Approximate values from a learned model for possibly hypothetical materials.

Task: estimate the ML-r2SCAN result for Ga9Co4Cu12Ru2Au2 in P3m1.
Answer: enthalpy of formation -0.1 eV atom⁻¹